Estimates, from a fitted model

For each compound: ML-estimated C11 [GPa]; ML-estimated Debye temperature [kelvin]; ML-estimated highest phonon frequency ω_max [THz]
MnAlIr2 320, 321, 9.92
VSi1.85Ge0.15 350, 729, 13.2